Crystal & Symmetry & Method & Daylight through a 10 nm film [%] \\
\hline
La$_2$Co$_2$Cu & Immm & ML-r2SCAN & 19 \\
MgZr$_6$In & P4/mmm & ML-r2SCAN & 23 \\
W$_2$Mo$_5$ & C2/m & ML-r2SCAN & 14 \\
Y8CSe3S3 & R-3m & ML-r2SCAN & 57 \\
NbPt6Ag & P4/mmm & ML-r2SCAN & 10 \\
Y$_2$Mg$_3$Ag$_4$ & P-3m1 & ML-r2SCAN & 43 \\
YIrB$_2$ & Pnma & ML-r2SCAN & 26 \\
BaRhAs & P2$_1$/c & ML-r²SCAN+rVV10 & 33 \\
MoZrRhPd & Cmc2$_1$ & ML-r2SCAN & 16 \\
Y$_2$MgZr$_3$Zn$_4$ & P-4m2 & ML-r2SCAN & 23 \\
RhZr$_2$Mn & R3m & ML-r2SCAN & 23 \\
ZrNi4Au & F-43m & ML-r2SCAN & 24 \\
Lu6ZnSi2 & Immm & ML-r2SCAN & 27 \\
ordered Zr$_{1.5}$Ti$_{1.5}$GaW$_2$C$_4$ & P6$_3$/mmc & ML-r2SCAN & 22 \\
Nb$_5$FeIr$_4$ & P4/mmm & ML-r2SCAN & 15 \\
LaYPd & P-62m & ML-r2SCAN & 32 \\
ordered Hf$_{0.5}$Ti$_{0.5}$LuN$_2$ & P312 & ML-r2SCAN & 74 \\
YHfAu$_4$ & P4/mmm & ML-r2SCAN & 23 \\
Mo3NiLi4 & I4/mmm & ML-r2SCAN & 19 \\
Ca$_2$Sc$_7$Ga$_8$Rh$_2$ & P1 & ML-r2SCAN & 25 \\
Sr$_2$PdSn$_2$ & C2/m & ML-r2SCAN & 32 \\
BaGaSn & Pban & ML-r2SCAN & 28 \\
PdAu$_5$Ga$_2$ & Pbam & ML-r2SCAN & 27 \\
SrY$_2$Ga$_6$ & P6/mmm & ML-r2SCAN & 33 \\